Machine-learning estimates, not calculations

Ga1 P1, diffusion of interstitial Pt, net charge 0
functional: surrogate r2SCAN
migration barrier: 0.69 eV